1. C18H18Cl2O (space group P-1): ML-r²SCAN+rVV10 mean electron mass 7.0 m_e
2. RaTi6Mn6O20 (space group C2/c): ML-r²SCAN+U mean electron mass 7.1 m_e
3. YTeI (space group Pmmn): ML-r²SCAN+rVV10 mean electron mass 0.79 m_e
4. InGaSnTe4 (space group R3): ML-r²SCAN+rVV10 mean electron mass 0.49 m_e
5. Sr2ZnTe3 (space group Pnma): ML-r²SCAN+rVV10 mean electron mass 0.40 m_e
6. Y2Te2Se3O13 (space group R3m): ML-r²SCAN+rVV10 mean electron mass 1.97 m_e
7. RbTl2V3F12 (space group R-3m): ML-r²SCAN+U mean electron mass 8.4 m_e
8. S13H10GaO5 (space group P-1): ML-r²SCAN+rVV10 mean electron mass 7.9 m_e